Machine-learning estimates, not calculations

Formula & Theory & Remark & Work of separation [J/m2] \\
\hline
Sr(001) on antifluorite-structured Li₂O(110) & surrogate r2SCAN+rVV10 & this method failed a lab check: a work of adhesion's change between two substrates & 0.67 \\
In(101) on SiO₂(100) (rutile type) & surrogate r2SCAN+rVV10 & this method failed a lab check: a work of adhesion's change between two substrates & 0.33 \\
Ni₂B(110) [I4/mcm] on top of CdSe(101̄0) [P6₃mc] & surrogate r2SCAN+rVV10 & this method failed a lab check: work of separation & 2.02 \\
CaSe(100) [Fm3̄m] on top of BaMg₂P₂(101̄1) [P3̄m1] & surrogate r2SCAN+rVV10 & - & 0.81 \\
ZrW₂(100) [Fd3̄m] on top of CoPt(001) [P4/mmm] & surrogate r2SCAN+rVV10 & - & 5.64 \\
TaSi₂(0001) [P6₄22] on top of Nb(111) [Im3̄m] & surrogate r2SCAN+rVV10 & - & 4.53 \\
Pt₂Ge₃(100) [Pnma] on top of ZrGe(001) [Pnma] & surrogate r2SCAN+rVV10 & - & 2.63 \\
Cr₂AlC(0001) [P6₃/mmc] on top of Ag₂BaSnSe₄(010) [I222] & surrogate r2SCAN+rVV10 & this method failed a lab check: work of separation & 2.16 \\
ScGe(010) [Cmcm] on top of Pd₂₀Te₇(011̄2) [R3̄] & surrogate r2SCAN+rVV10 & - & 2.56 \\
HoS(100) [Fm3̄m] on top of C(100) [Fd3̄m] & surrogate r2SCAN+rVV10 & this method failed a lab check: work of separation & 2.14 \\
Pnnm Ti2Se(100) on P4/nmm ZrS(001) & surrogate r2SCAN+rVV10 & - & 2.05 \\
WSi₂(001) [I4/mmm] on top of AlB₂(101̄1) [P6/mmm] & surrogate r2SCAN+rVV10 & - & 2.48 \\
Zn(0001) on fluorite-structured NiSi₂(111) & surrogate r2SCAN+rVV10 & this method has passed no lab check, and failed one on pairs that react & 1.65 \\
V(110) [Im3̄m] on top of Cs₂TeCl₆(111) [Fm3̄m] & surrogate r2SCAN+rVV10 & this method failed a lab check: work of separation & 2.19 \\
KHoS₂(0001) [R3̄m] on top of Ta₃N₅(001) [Cmcm] & surrogate r2SCAN+rVV10 & - & 0.57 \\
Sb(0001) on cubic perovskite-structured KTaO₃(110) & surrogate r2SCAN+rVV10 & this method failed a lab check: a work of adhesion's change between two substrates & 0.29 \\